Crystal	Functional	Remark	Effective work function [eV]
Cr3Ru/Al2O3, interfacial oxygen 2 nm⁻²	ML-DFT (r2SCAN)	a learned potential made the glass; this method failed a lab check	4.36